crystal & functional & remark & formation energy E$_f$ [eV atom⁻¹] \\
\hline
amorphous gallium-germanium-arsenic-selenium (5 at.% Ga, 13 at.% Ge, 23 at.% As and 59 at.% Se) & ML-r2SCAN+rVV10 & a learned potential made the glass & -0.16 \\